Predictions of a model fitted to DFT for materials that may not exist (not calculations):

ML-r²SCAN predicts that Cd₂SrK₂O₄ in No. 12 has a CBM effective mass of 0.42 mₑ.